Machine-learning estimates, not calculations

With ML-predicted r2SCAN, we obtain for the 0 state of Zr on interstitial sites in zinc-blende BAs an energy barrier for diffusion (excluding formation) of 2.67 eV. Calculations on substitutional Cd on the Si site in the first coordination shell of S occupying one O site in α-quartz SiO2 [P3221] with ML-predicted HSE06 yield a binding energy of the +3 complex of 6.4 eV. With surrogate HSE06, we obtain for a complex of Mg on the Zn sublattice and a single Ag atom replacing Zn at nearest-neighbour separation in zinc-blende ZnS [F-43m] a neutral complex dissociation energy of 0.1 eV. Calculations on Te on the O sublattice paired with the Br-on-O substitution at nearest-neighbour distance in cuprite Cu2O with ML-predicted HSE06 yield a pair binding energy (Br_O(+1) + Te_O(+1) → Br_O–Te_O(+2)) of -0.05 eV. Calculations on the Fe_Hf-V_O complex in monoclinic HfO2 [P21/c] with surrogate HSE06 (remark: shallow levels aren't counted) yield an energy of the +2/+1 transition above the valence band top of 0.64 eV. With ML-estimated HSE06, we obtain for the Ta_Zr-Na_i complex in monoclinic ZrO2 an energy released by the reaction Ta_Zr(0) + Na_i(0) → Ta_Zr–Na_i(0) of 0.33 eV. Calculations on the B_Hf-O_i complex in Hf0.5Zr0.5O2 in hafnia's polar orthorhombic form, with Hf and Zr in alternate (001) planes with ML-predicted HSE06 (remark: shallow levels aren't counted) yield a -3/-5 level, VBM-referenced of 5.48 eV. With ML-predicted HSE06, we obtain for Si occupying one Ge site immediately neighbouring O substituting for Ge in germanium a defect-pair binding energy for O_Ge(-1) + Si_Ge(0) → O_Ge–Si_Ge(-1) of 0.5 eV. Calculations on interstitially diffusing Sn with charge +2 in Si2N2O (orthorhombic) with ML-predicted HSE06 yield a hopping barrier for long-range diffusion of 0.95 eV. Calculations on Si replacing a Zn atom next to Zr in place of one Zn atom in wurtzite ZnO with surrogate HSE06 yield a neutral-state association energy of -0.87 eV. With ML-HSE06, we obtain for the Y_Ga-O_i pair in β-Ga2O3 [C2/m] a complex binding energy, Y_Ga(0) + O_i(+1) + h⁺ → Y_Ga–O_i(+2) of 0.74 eV. With ML-estimated HSE06, we obtain for the La_Be-Zn_Be complex in wurtzite BeO (remark: shallow levels aren't counted) an energy of the +1/-1 transition below the conduction band bottom of 2.08 eV. Calculations on the Mo_Al substitutional defect as a nearest neighbour of one Ge atom in place of a host Al atom in wurtzite AlN with estimated HSE06 (remark: shallow levels aren't counted) yield a position of the +4/+3 level above the VBM of 0.34 eV. With surrogate HSE06, we obtain for K_Mg with a neighbouring V_Mg carrying total charge -3 in MgO [Fm-3m] (rock-salt) a migration barrier of 2.4 eV. Calculations on the Mg_In-Mn_In pair in crystalline InGaZnO4, with Ga and Zn ordered in rows with estimated HSE06 (remark: shallow levels aren't counted) yield a ε(+1/0) referenced to the valence band edge of 0.61 eV. Calculations on O on the Si site paired with a Sn atom occupying a Ge site in zinc-blende SiGe (an ordered alloy) with ML-predicted HSE06 (remark: shallow levels aren't counted) yield a ε(+2/+1) referenced to the valence band edge of 0.11 eV. With estimated HSE06, we obtain for the Cr_i defect adjacent to the Ge-on-C substitution in diamond a binding energy of the -1 complex of 1 eV. With ML-r2SCAN, we obtain for Al migration by the interstitial mechanism in InGaAs2 [P-4m2] (ordered zinc-blende, charge +1) a migration barrier of 0.97 eV. With ML-HSE06, we obtain for Mo occupying one W site paired with the Ag_W substitutional defect at nearest-neighbour distance in 2H-WS2 [P63/mmc] a binding energy of the complex formed via Ag_W(-3) + Mo_W(0) → Ag_W–Mo_W(-3) of -0.19 eV. Calculations on Ni at an interstitial site and the Fe interstitial side by side in wurtzite GaN with ML-HSE06 (remark: shallow levels aren't counted) yield a ε(+2/+1) referenced to the valence band edge of 1.42 eV. Calculations on arsenic migration by the interstitial mechanism in GaP [F-43m] (zinc-blende, charge +1) with surrogate r2SCAN yield a migration barrier of 0.6 eV. Calculations on a complex of substitutional Ge on the C sublattice and interstitial C in 4H-SiC [P63mc] with estimated HSE06 yield a binding energy (positive if they attract) (Ge_C(0) + C_i(0) → Ge_C–C_i(0)) of 0.38 eV. Calculations on the Te_As-Li_i complex in zinc-blende GaAs [F-43m] with ML-predicted HSE06 yield a binding energy, neutral complex from neutral partners of -0.34 eV. Calculations on the 1NN complex of substitutional C on the Ge site with an interstitial Cu atom in quartz-type GeO2 with ML-predicted HSE06 yield a binding energy associated with C_Ge(0) + Cu_i(-1) → C_Ge–Cu_i(-1) of 1.6 eV. Calculations on vacancy-mediated F diffusion in CoSi2 [Fm-3m] (fluorite-type, on Si's site, paired with a vacancy of Si) with surrogate r2SCAN yield a long-range migration barrier of 1.71 eV. With ML-estimated HSE06, we obtain for the F_S-Se_S pair in bulk 2H-MoS2 (remark: shallow levels aren't counted) a thermodynamic charge transition level (+1/0) from the valence band of 0.54 eV. With ML-predicted HSE06, we obtain for substitutional Ga on the Zr site and Sn occupying one Zr site side by side in zircon, ZrSiO4 a binding energy of the complex formed via Ga_Zr(0) + Sn_Zr(0) → Ga_Zr–Sn_Zr(0) of 0.11 eV. Calculations on Br(i), q = +1 in GaSb (zinc-blende) with ML-r2SCAN yield a migration enthalpy of 1.07 eV. With ML-predicted HSE06, we obtain for S on O's site next to a vacancy of O in theta-Al2O3 [C2/m] an association energy for S_O(0) + v_O(-1) → S_O–v_O(-1) of 0.34 eV. With estimated HSE06, we obtain for a complex of Re substituting for In and Se at a site normally held by O at nearest-neighbour separation in bixbyite In2O3 a complex binding energy with E_F at mid-gap of 0.11 eV. With ML-estimated HSE06, we obtain for Ga at a site normally held by Se adjacent to Cd occupying one W site in bulk 2H-WSe2 a binding energy (positive if they attract) (between neutral defects) of 1.12 eV. With ML-estimated HSE06, we obtain for the As_N-Li_i complex in β-Si3N4 a binding energy of the -1 complex of 1.11 eV.